Properties predicted by machine learning for known or invented materials (not simulated directly)

Zirconium vacancy migration in Cd1 Zr2 [I4/mmm, #139] (path: the easiest) was studied in ML-r2SCAN on a learned potential's paths, where its activation barrier for hopping equals 0.6 eV.
Within ML-r2SCAN on a learned potential's paths, oxygen vacancy migration in C1 N3 O2 Ti6 [C2/m, #12] (path: the easiest) is found to have an activation barrier for hopping of 2.9 eV.
Lithium vacancy migration in Li2 S3 Si1 [P2<sub>1</sub>/c, #14] (ion charge: 1, path: the easiest) was studied in ML-r2SCAN on a learned potential's paths, where its activation barrier for hopping equals 0.4 eV.
Strontium vacancy migration in Cu1 Ni1 Sr6 [P-31c, #163] (path: the easiest) was studied in ML-r2SCAN on a learned potential's paths, where its activation barrier for hopping equals 0.4 eV.